| Compound | Symmetry | Method | Hole mass [m_e] |
|---|---|---|---|
| NaC3O2N4H3 | #2 | ML-r2SCAN+rVV10 | 10.4 |